Estimates, from a fitted model

For each compound: ML-estimated band gap [electronvolts]; ML-estimated thermal conductivity [W/(m K)]; ML-estimated Debye θ [kelvin]; ML-estimated dielectric constant; ML-estimated melting point T_m [K]
Sn0.95Ge0.05Se: 0.8 1.18 191 39 980
H<sub>1.4</sub>Cl<sub>0.6</sub>: 8.3 2.48 178 4.1 135
Ba<sub>2</sub>SnO<sub>3</sub>F<sub>2</sub>: 4.1 2.45 310 14 1724
Cu<sub>3</sub>NbS<sub>3.88</sub>Se<sub>0.12</sub> [P-43m]: 2.5 3.74 290 6.2 1397
ZnBa<sub>2</sub>TeO<sub>6</sub>: 3.7 3.11 382 16 1838
AlTmO<sub>3</sub>: 7.9 6.9 602 15 2197
KBaSiB5O11: 5.7 2.41 476 6.2 1262
Tl0.99Rb0.01V3O8: 1.8 1.57 334 22 1063
Pm<sub>2</sub>S<sub>3</sub>: 2.7 2.05 309 19 2032
Cs3Sb0.4Bi1.6Cl9: 2.9 0.297 144 11 931
MgTmCa<sub>2</sub>P<sub>3</sub>: 1.5 2.25 377 19 1778
TaCa<sub>2</sub>N<sub>3</sub>: 2.7 4.85 392 17 1946
Ag<sub>3</sub>TaS<sub>4</sub>: 2.6 0.99 157 5.4 1109
Pb<sub>0.98</sub>Sn<sub>0.02</sub>O: 2.2 2.25 163 23 1067
CsCr<sub>5</sub>Se<sub>8</sub> [C2/m]: 0.80 1.46 246 14 1421
Cr<sub>3</sub>Li<sub>6</sub>PS<sub>8</sub>Br<sub>4</sub>: 1.6 1.17 275 9 1007